Output of a DFT surrogate for real and hypothetical materials.

ML-DFT (r2SCAN) run on MgSiN₂ (magnesium silicon nitride) in P3m1, (10-12) face finished: surface energy = 1.36 J/m²